Approximate values from a learned model for possibly hypothetical materials (not simulated directly):

Compound, Space group, System, Method, Remark, Result
AlGaSb2(110) covered by Y3Au2, -, -, ML-DFT-r2SCAN, -, interface energy -0.66 J/m²
Zr5Al3N, P63/mcm, -, ML-DFT-HSE06, -, estimated band gap 0.00 eV
LiTaCoGa, F-43m, "(211) surface, from the bulk band edges", ML-DFT-r2SCAN, -, ionization energy 4.04 eV
cubic Li11NaP4, "Pm-3m, #221", substitutional Si impurity at the P site, ML-DFT-HSE06, further charges may be stable, transition level above valence band (0/-1) 0.67 eV
tetragonal PdNiSc2(104) slab, "P4/mmm, #123", -, ML-DFT-r2SCAN, -, surface energy 1.42 J/m²
cubic IrFe6BiSr8O24, "Pm-3m, #221", -, "ML-r2SCAN, quasi-harmonic to first order", -, mean linear thermal expansion at 300 K by r2SCAN 13.2 10⁻⁶/K
LaSi3 deposited on a-ZrO2, -, -, ML-DFT-r2SCAN, a learned potential made the glass; this method failed a lab check, effective work function 3.66 eV
CdS(000-1) covered by Nb3In, -, -, ML-r2SCAN with HSE06 band edges, this method failed a lab check, electron barrier 0.47 eV
monoclinic PaAgLi2S4, "P2/m, #10", -, ML-DFT-r2SCAN, -, formation energy -1.37 eV per atom
Pd(111) on Ta2O5(110) (B-type pentoxide structure), -, -, ML-r2SCAN+rVV10, this method failed a lab check, work of separation 1.22 J/m²
a-B25Cr16Fe59, -, -, ML-DFT-r2SCAN, a learned potential made the glass, density 7.06 g/cm³
Sb in Ti at 750 K, -, -, ML-DFT-r2SCAN, -, free energy of segregation to grain boundaries -0.30 eV
amorphous Sc66Y34 oxynitride with 42% N, -, -, ML-r2SCAN+rVV10, a learned potential made the glass, Young's modulus 129 GPa
orthorhombic K2Si2S7, "Aea2, #41", -, ML-DFT-r2SCAN, without LO-TO splitting, highest zone-center phonon 618 cm⁻¹
junction between GaAs and Al0.6875Ga0.3125As0.75Sb0.25 (substrate: Ge(110)), -, -, ML-HSE06 + spin-orbit coupling, this method failed a lab check, electron barrier from the first layer into the second 0.08 eV
monoclinic FeNa2F5, "C2/c, #15", "Fe and Na on each other's sites, charge: 0", ML-r2SCAN+U, -, energy to exchange two nearby atoms 1.56 eV
tetragonal Bi3Pd12Ca, "P4/mmm, #123", -, ML-DFT-r2SCAN, -, plasma frequency 2.64 eV
cubic TiSiO4, "F-43m, #216", "substitutional Co impurity at the Ti site, in the growth regime where the defect forms most readily", ML-r2SCAN with HSE06 band edges, further charges may be stable, formation energy with Fermi level in mid gap 1.75 eV
WTa deposited on a-ZrO2, -, -, ML-DFT-r2SCAN, a learned potential made the glass, unrelaxed work of separation 3.57 J/m²
monoclinic NbYO4, "C2/c, #15", substitutional Cr impurity at the Nb site, ML-r2SCAN with HSE06 band edges, further charges may be stable, transition level above valence band (+1/0) 2.09 eV
orthorhombic Rh3BiO6, "Cmmm, #65", -, ML-DFT-r2SCAN, -, plasma frequency 2.51 eV
P6222 TaGe2(0001) on P63/mmc MoS2(0001), -, -, ML-r2SCAN+rVV10 with HSE06 band edges, this method failed a lab check, electron barrier 0.47 eV
amorphous Sn60Se29Ge11 oxide, -, -, ML-DFT-r2SCAN, a learned potential made the glass, static dielectric constant 12.1
Pnma Ir2Si(001) on Pa-3 MgTe2(100), -, -, ML-r2SCAN+rVV10 with HSE06 band edges, this method failed a lab check, electron barrier 1.28 eV